Q: What does ML-HSE06 give for MgZnGa2AlAg3H2 (R3m)?
A: The formation enthalpy is -0.03 eV/atom.

Q: What does ML-r2SCAN and r2SCAN+rVV10 give for ZrTl₄S₄ (P-42₁c)?
A: The optical dielectric constant is 7.25.

Task: estimate the ML-r2SCAN+rVV10 result for a-P₀.₅Se₀.₅ (remark: a learned potential made the glass).
Answer: Young modulus 15.2 GPa

Task: estimate the ML-r2SCAN+rVV10 on a learned potential's paths result for O migration by the vacancy mechanism in NiO (P3m1) (path: the easiest).
Answer: migration energy barrier 2.04 eV

Task: estimate the ML-r2SCAN result for Mn and Ge on each other's sites in Mn₂GeS₃ (Imm2) (charge: 0).
Answer: close anti-site pair energy 0.38 eV

Task: estimate the ML-HSE06 result for MoAgBa₂O₆ (P1).
Answer: estimated band-gap energy 1.50 eV

Task: estimate the ML-r2SCAN result for SnZn₂ZrO₆ (C2).
Answer: direction-averaged phonon thermal conductivity of the isotopically pure crystal at room temperature from the Boltzmann transport equation with r2SCAN 5.6 W/m·K

Task: estimate the ML-r2SCAN+rVV10 result for Ba₉Sr₃Sb₂Pt₃Au (I4/mmm).
Answer: intraband plasma frequency 1.65 eV

Q: What does ML-r2SCAN give for a-B₅₁C₁₄N₃₅ (2.417 g/cc) (remark: a learned potential made the glass)?
A: The static dielectric constant is 8.3.

Q: What does ML-r2SCAN+rVV10 give for a-Ta₀.₈₈Zr₀.₁Nb₀.₀₂O₂.₄₅ (remark: a learned potential made the glass)?
A: The ρ is 7.30 g cm⁻³.

Q: What does ML-r2SCAN+rVV10 give for Bi (0001) on top of RuSi (110) (remark: this method failed a lab check)?
A: The work of separation is 1.04 J/m2.

Task: estimate the ML-r2SCANh result for Sr₃GaB₃O₉ (R-3) (remark: without LO-TO splitting).
Answer: ω_max(Γ) 1333 cm^-1